These calculated values have been blurred a little, so none is exact.

We consider Cr hopping between interstitial positions in zinc selenide ZnSe (q=+1, unpaired electrons: 5), for which the approximate DFT-r2SCAN migration barrier in all three dimensions is 0.59 eV.
The conduction band step from MgPSe3 to GaSe obtained with approximate r2SCAN+rVV10 with HSE06 band edges for GaSe/MgPSe3 bilayer is 0.41 eV.
The approximate DFT-r2SCAN number for the metastable double acceptor level (-/2-) above E_v of Be on Ga's site next to a vacancy of In in CuAu-I ordered InGaAs2 (P-4m2, an ordered alloy) (remark: Be_Ga–v_In can rearrange into a lower defect) is about 0.3 eV.
As for As on the Si site paired with B on the Si site in α-quartz SiO2 (P3221), the donor level (+/0) above E_v with approximate PBE0 comes out at 0.9 eV.
The pair binding energy (positive means attraction) for (Ti_Hf-v_Hf)⁵⁻ from Ti_Hf⁻ + v_Hf⁴⁻ for Ti on the Hf site paired with a missing Hf atom in monoclinic HfO2 (P21/c) (remark: some electrons of Ti_Hf–v_Hf(-5) may be the host's own; Ti_Hf–v_Hf(-5) may not be converged; Ti_Hf–v_Hf can rearrange into a lower defect; v_Hf(-4) may not be converged), according to approximate DFT-HSE06, is -0.4 eV.
Approximate DFT-r2SCAN vacancy–solute binding energy (positive values indicate attraction) for vacancy-mediated Mn diffusion on the Au sublattice in Au: 0.1 eV.
